ordered Mg0.5Zn0.5S in Pmn21 by ML-r2SCAN -> mean electron effective mass 0.247 m_e
CaZr4(AsO4)6 in R-3 by ML-r2SCAN -> mean electron effective mass 5.0 m_e
lithium actinium bismuth oxide LiAc2BiO6 in P21/c by ML-r2SCAN -> mean electron effective mass 0.86 m_e
Cs6LiAlIn5GeSb7 in P-42m by ML-r2SCAN -> mean electron effective mass 0.33 m_e
Ca8Sb4TeS in Pm by ML-r2SCAN+rVV10 -> mean electron effective mass 0.66 m_e
C10H8CoN2S2 in P21 by ML-r2SCAN -> mean electron effective mass 15.9 m_e
protactinium beryllium copper oxide Pa12Be4Cu7O38 in P-1 by ML-r2SCAN -> mean electron effective mass 19.8 m_e
La7Ti3P3O24 in Pbcn by ML-r2SCAN -> mean electron effective mass 12.3 m_e
Li2Te2O7 in C2/m by ML-r2SCAN -> mean electron effective mass 0.57 m_e
strontium magnesium telluride SrMg3Te4 in P3m1 by ML-HSE06 with spin-orbit coupling where it matters, over all directions -> mean electron effective mass 0.36 m_e
CsGeTaO5 in C2/c by ML-r2SCAN -> mean electron effective mass 0.87 m_e
SrMg4(PO4)3F in Pmm2 by ML-r2SCAN -> mean electron effective mass 0.50 m_e
Li3NdV4Se2O11 in Cc by ML-r2SCAN+rVV10 -> mean electron effective mass 6.2 m_e
C24H20AlN10O2 in P-1 by ML-r2SCAN+rVV10 -> mean electron effective mass 8.0 m_e
Ba3Sb12Te3Se22 in P21/m by ML-r2SCAN+rVV10 -> mean electron effective mass 0.40 m_e
ZnSeSbAs in R3m by ML-r2SCAN+rVV10 -> mean electron effective mass 0.29 m_e
sodium lithium beryllium fluoride NaLiBeF4 in I-4 by ML-r2SCAN -> mean electron effective mass 0.67 m_e
LiV3Se10S2 in Pmna by ML-r2SCAN -> mean electron effective mass 1.86 m_e
ordered ZrTe0.5Se1.5 in Cc by ML-r2SCAN+rVV10 -> mean electron effective mass 0.56 m_e
SrCa2Se3 in Immm by ML-r2SCAN+rVV10 -> mean electron effective mass 0.40 m_e
Sr10Sb3AsO4 in C2/c by ML-r2SCAN+rVV10, without spin-orbit coupling, over all directions -> mean electron effective mass 0.39 m_e
rubidium barium uranium oxide RbBaUO4 in I4mm by ML-r2SCAN+rVV10 -> mean electron effective mass 2.72 m_e
NaTi(HPO4)(PO4) in P41 by ML-r2SCAN+U -> mean electron effective mass 12.6 m_e
magnesium manganese vanadium oxide MgMnVO4 in C2221 by ML-r2SCAN+U -> mean electron effective mass 10.0 m_e
Lu5Mn10Po3Sb6Cl3O36 in P-1 by ML-r2SCAN+U -> mean electron effective mass 1.13 m_e
potassium sodium yttrium oxide K3Na2YO6 in C2/m by ML-r2SCAN -> mean electron effective mass 1.62 m_e
lanthanum cadmium molybdenum oxide La2CdMoO6 in P21/c by ML-r2SCAN+U -> mean electron effective mass 9.0 m_e
Ta3Cu4AsSe2S6 in Pm by ML-r2SCAN -> mean electron effective mass 1.08 m_e
SrNdGaGeO6 in P21 by ML-r2SCAN -> mean electron effective mass 0.38 m_e
AgNi2AsO6 in Cmmm by ML-r2SCAN+U -> mean electron effective mass 2.65 m_e
C17H17N3O3 in P-1 by ML-r2SCAN+rVV10 -> mean electron effective mass 7.5 m_e
Na2Ag2P2S6 in C2/m by ML-r2SCAN -> mean electron effective mass 0.42 m_e